Compound & Symmetry & Method & Surface energy [J/m^2] \\
\hline
DyNi₂Ge₂(116) slab & No. 139 & ML-r2SCAN meta-GGA & 1.37 \\